Surrogate-model predictions

{"formula": "cubic PaN (111) grown on cubic PtAl (111)", "xc": "ML-r2SCAN+rVV10", "work of separation W_sep [J/m^2]": 4.44}
{"formula": "cubic Al (100) grown on cubic BP (100)", "xc": "ML-r2SCAN+rVV10", "remark": "this method failed a lab check: work of separation", "work of separation W_sep [J/m^2]": 2.54}
{"formula": "Pm-3m TbMg(100) on P42/n Nb3Si(100)", "xc": "ML-r2SCAN+rVV10", "work of separation W_sep [J/m^2]": 3.08}
{"formula": "tetragonal MoB (001) grown on cubic SrMg (100)", "xc": "ML-r2SCAN+rVV10", "work of separation W_sep [J/m^2]": 2.29}
{"formula": "cubic Co2MnSn (100) grown on hexagonal Hf (10-11)", "xc": "ML-r2SCAN+rVV10", "work of separation W_sep [J/m^2]": 4.79}
{"formula": "Pd (001) on top of V-ended V3Si (111)", "xc": "ML-r2SCAN+rVV10", "remark": "this method has passed no lab check, and failed one on pairs that react", "work of separation W_sep [J/m^2]": 4.68}
{"formula": "cubic YH2 (111) grown on cubic Cs2SnCl6 (111)", "xc": "ML-r2SCAN+rVV10", "remark": "this method failed a lab check: work of separation", "work of separation W_sep [J/m^2]": 1.68}
{"formula": "Fm-3m VN(100) on R-3m PdCoO2(01-15)", "xc": "ML-r2SCAN+rVV10", "work of separation W_sep [J/m^2]": 2.19}